Estimates, from a fitted model

compound | ML-estimated band gap [electron-volts]
ScBiSe₂.₈S₀.₂O₉, 4.07
B₀.₆Ga₀.₄N, 4.99
Er(NaSe)3, 2.67
Cu₂GeSe₁.₆₂S₁.₃₈, 1.28
aluminum tin sulfide AlSnS, 1.17
Zn₉Sb₇As, 0.60
Cd₀.₂Ga₀.₈Sb₀.₇Te₀.₃, 0.83
V₃Ba₂Se₅O₁₈, 2.38